ML estimates for known or invented materials.

Calculations on the Os (0001)/SnO2 (100) (rutile structure) interface with ML-r2SCAN+rVV10 (remark: this method failed a lab check) yield an interfacial work of separation of 2.21 J/m^2.
With ML-r2SCAN with HSE06 band edges, we obtain for Pd on Ag's site in AgCd2GaS4 (I-42m) (in the growth that favours it most) (remark: further charges may be stable) a defect formation enthalpy with the Fermi energy at midgap of 0.99 eV.
Calculations on a crystalline Tc3Pt gate on a-HfO2, with 4.5 interfacial O atoms per nm² with ML-r²SCAN (remark: a learned potential made the glass) yield an unrelaxed interfacial separation energy per unit area of 2.41 J/m^2.
Calculations on the IrTe2–monolayer PdS2 interface with ML-r2SCAN+rVV10 with HSE06 band edges (remark: this method failed a lab check) yield a Schottky barrier Φn of 0.95 eV.
With ML-r²SCAN, we obtain for the Cs4 F14 Mg3 Si1 (1-10) surface (P-1, #2) an ionization energy of 6.93 eV.
With ML-r²SCAN, we obtain for Bi4UNb10TcO36 (P-1) (remark: without LO-TO splitting) an ω_max(Γ) of 917 cm^-1.
Calculations on iodine in nickel at 650 K with ML-r²SCAN yield a GB segregation free energy of -1.32 eV.
With ML-r2SCAN+rVV10, we obtain for C13H16N2O4 (P-1, #2) an E_form of -0.29 eV atom⁻¹.
Calculations on the Cr_Mg defect in ordered Mg0.5Zn0.5Se (I-42d, #122) with ML-r2SCAN+rVV10 with HSE06 band edges (remark: further charges may be stable) yield an ε(+1/0) − Ev of 0.93 eV.
With ML-r2SCAN+rVV10 with HSE06 band edges, we obtain for the Al (111)/YVO4 (100) (zircon structure) interface a Schottky barrier Φn of 0.24 eV.
With ML-r2SCAN+U, we obtain for the Cs4 Cu6 O5 (0001) surface (P-62c, #190) an ionization energy of 2.40 eV.
With ML-DD-r2SCANH with spin-orbit coupling, we obtain for B1 Cl2 La1 O2 (Pmma, #51) a predicted E_gap of 8.00 eV.